Estimates from a network trained on simulations for known or invented materials

ML-r²SCAN run on sodium triniobate [P21/c], (1 0 0) facet finished: ionization energy = 7.0 eV
ML-r2SCAN+rVV10 run on KIn3O5 [Cmcm], (1 3 0) facet finished: ionization energy = 5.0 eV